Q: What does ML-r²SCAN+rVV10 with HSE06 band edges give for a H interstitial defect (H(i)) in Bi2O2Se (bismuth oxyselenide) (C2/c) (optimal growth conditions for forming the defect) (remark: further charges may be stable)?
A: The formation energy with the Fermi level at midgap is 0.26 eV.

Q: What does ML-r²SCAN+rVV10 give for the interchange of one Hg atom and one Cs atom in Cs2HgPo (Fm-3m) (charge: 0)?
A: The formation energy of a pair of neighbouring anti-site defects is 1.56 eV.

Q: What does ML-r²SCAN+U and PBEsol+U give for CsPO3 (cesium metaphosphate) (C2221)?
A: The ε_inf is 2.39.

Q: What does ML-r²SCAN+rVV10 give for Li4BeAl6SiO8Cl4 (Pmn21)?
A: The predicted bandgap energy is 2.39 eV.

Task: estimate the ML-r²SCANh result for NdBe14Al7Cu7Ag3Te31 (I-42m).
Answer: ε_inf 7.46

Q: What does ML-r²SCAN+rVV10 give for SnTe5 (C2/m)?
A: The predicted bandgap energy is 0.00 eV.

Q: What does ML-r²SCAN+rVV10 give for Cs2ZrO3 (cesium zirconate) (Cmcm) (remark: without LO-TO splitting)?
A: The highest-frequency Γ mode without LO–TO splitting is 718 1/cm.

Task: estimate the ML-r²SCAN result for Cs2CrO4 (cesium chromate) (Pnma).
Answer: static k value 7.1

Task: estimate the ML-HSEsol result for Al2SbAs (P-4m2).
Answer: static k value 10.7

Q: What does ML-r²SCAN+rVV10 give for BL ZnSeO3(H2O) (remark: this method failed a lab check)?
A: The separation energy per unit area is 0.267 J/m^2.

Task: estimate the ML-r²SCAN result for the (100) surface of Y2GeSi3 (Amm2).
Answer: workfunction 3.99 eV

Q: What does ML-r²SCAN give for Mo3Ge2N2 (Pbcm)?
A: The shear modulus is 121 GPa.

Q: What does ML-r²SCAN+rVV10 give for BaSr3Zn4Sn19 (R3m)?
A: The incompressibility is 44.6 GPa.

Q: What does ML-r²SCAN give for CsScSn2F8 (P-1) (remark: without LO-TO splitting)?
A: The highest-frequency Γ mode without LO–TO splitting is 529 1/cm.

Q: What does ML-r²SCAN give for LiTb16Hf3Cu3P18 (P4/mmm)?
A: The intraband plasma frequency is 3.29 eV.

Task: estimate the ML-r²SCAN result for SmSc3C3 (P63/mmc) (remark: 4f levels left out).
Answer: predicted bandgap energy 0.12 eV

Q: What does an ML model of the study of adsorption in HSE06+D4 (starting from r²SCAN's structures) give for the (0001) surface of Zr (zirconium) (P63/mmc)?
A: The adsorption energy of hydrogen from HSE06 with the D4 dispersion correction is -1.34 eV.

Task: estimate the ML-r²SCAN result for a neutral Co-site vacancy (V(Co)) in Sr2CoC3 (P-1) (μ_Co at the Co-rich limit).
Answer: energy of formation 1.28 eV

Q: What does ML-r²SCAN+rVV10 give for barium zirconate (110) (Pm-3m) covered by iron(110) (Im-3m) (remark: this method failed a lab check)?
A: The work of separation per unit area is 1.70 J/m^2.

Task: estimate the ML-r²SCAN result for NaAuSe4O14 (P21/c).
Answer: shear modulus 11.1 GPa

Task: estimate the ML-r²SCAN result for the (0 0 1) surface of BaMoO4 (barium molybdate) (I41/a).
Answer: ionisation energy 7.14 eV

Q: What does ML-HSE give for TlN2F5 (Immm)?
A: The ε_inf is 2.12.

Q: What does ML-HSE give for the (0 1 1) surface of Na4MgO4 (P-1) (from the bulk band edges)?
A: The ionisation energy is 3.90 eV.

Q: What does ML-r²SCAN with hybrid band edges give for amorphous Ca0.9V0.1O1.15 on Si (remark: a learned potential made the glass; this method failed a lab check)?
A: The conduction-band offset ΔE_c (barrier for electrons) is 1.10 eV.

Q: What does an ML model of the study of a defect (r²SCAN+rVV10, against HSE06's band edges, with one trapped carrier's self-interaction removed) give for interstitial Ni in NaAgCl4 (P21/c) (remark: further charges may be stable)?
A: The ΔH_f of the defect at E_F = E_VBM + E_g/2 in its most favorable growth limit is 0.47 eV.

Task: estimate the ML-HSE result for a neutral O-site vacancy (V(O)) in NbSbO5 (Pmc21) (μ_O at the O-rich limit).
Answer: energy of formation 2.59 eV

Task: estimate the ML-r²SCAN+D3 result for amorphous Si–S (9 at.% Si and 91 at.% S) (remark: a learned potential made the glass).
Answer: per-atom formation energy -0.15 eV/atom

Task: estimate the ML-r²SCAN+rVV10 result for Sr3Cu2S4Br2 (I4/mmm) (remark: without LO-TO splitting).
Answer: highest-frequency Γ mode without LO–TO splitting 339 1/cm

Task: estimate the ML-r²SCAN result for amorphous Lu30Zr34P36 (remark: a learned potential made the glass; the modulus is about 15% above a fully relaxed glass's).
Answer: elastic modulus 113 GPa

Task: estimate the ML-r²SCAN result for the (11-20) surface of Ga2Ag7Rh2Au5 (P3m1).
Answer: surface energy γ 1.05 J/m^2

Q: What does ML-r²SCAN+rVV10 with HSE06 band edges give for tetraindium tritelluride (100) (Pnnm) covered by aluminum(100) (Fm-3m) (remark: this method failed a lab check)?
A: The Schottky barrier to the conduction band is 0.16 eV.

Q: What does ML-r²SCAN with HSE06 band edges give for Sc replacing Al (Sc(Al)) in Al2Se3 (aluminum selenide) (Imm2) (remark: further charges may be stable)?
A: The (1−/0) level relative to the valence band maximum is 2.13 eV.